# ML estimates

CsMnF3 in P63/mmc / ML-r2SCAN+U / elastic stiffness constant C13 33 GPa
La2OsZn in Amm2 / ML-DFT (r2SCAN) / elastic stiffness constant C13 48 GPa
GeMoO5 in Pnma / ML-r2SCAN+U / elastic stiffness constant C13 41 GPa
Sc2ZrCa in Cmcm / ML-DFT (r2SCAN) / elastic stiffness constant C13 26 GPa
Sn(CO3)2 in Amm2 / ML-r2SCAN+rVV10 / elastic stiffness constant C13 29 GPa
Ac(CN2)I in P21/m / ML-DFT (r2SCAN) / elastic stiffness constant C13 31 GPa
Al6ScPt5 in Cmmm / ML-DFT (r2SCAN) / elastic stiffness constant C13 137 GPa
La8AuCo4 in R-3m / ML-DFT (r2SCAN) / elastic stiffness constant C13 21 GPa
arcanite (K2SO4) / ML-DFT (r2SCAN) / elastic stiffness constant C13 21 GPa
Ni3Ag2B2 in C2/m / ML-DFT (r2SCAN) / elastic stiffness constant C13 129 GPa
K3CdNp2O9 in P-3m1 / ML-DFT (r2SCAN) / elastic stiffness constant C13 66 GPa
Cd3Si5Te18Ir4Pd6 in Pmma / ML-DFT (r2SCAN) / elastic stiffness constant C13 48 GPa
Al2Nb6W in P-1 / ML-DFT (r2SCAN) / elastic stiffness constant C13 131 GPa
ordered K0.5Rb0.5As in P212121 / ML-r2SCAN+rVV10 and r2SCAN / elastic stiffness constant C13 10 GPa
TbZrNbRu2 in I-4m2 / ML-DFT (r2SCAN) / elastic stiffness constant C13 114 GPa
YLa3Mn8 in R3m / ML-DFT (r2SCAN) / elastic stiffness constant C13 24 GPa
Li3AsMg2 in Immm / ML-DFT (r2SCAN) / elastic stiffness constant C13 16 GPa
SrPtO3 in P21/m / ML-DFT (r2SCAN) / elastic stiffness constant C13 80 GPa
SbF4 in C2/m / ML-r2SCAN+rVV10 / elastic stiffness constant C13 17 GPa
SmRhGe2 in Cmcm / ML-DFT (r2SCAN) / elastic stiffness constant C13 95 GPa
Al2CO in I-42d / ML-DFT (r2SCAN) / elastic stiffness constant C13 127 GPa
Sr3Cu2Sb4 in C2/m / ML-r2SCAN+rVV10 / elastic stiffness constant C13 25 GPa
ScCu2In in P4/mmm / ML-DFT (r2SCAN) / elastic stiffness constant C13 82 GPa
Y2Pt9Si in P4/mmm / ML-DFT (r2SCAN) / elastic stiffness constant C13 170 GPa